Compound & Functional & Remark & Formation energy [eV/atom] \\
\hline
a-Se0.71S0.12Ge0.1As0.07 & ML-r2SCAN+D3 & a learned potential made the glass & -0.02 \\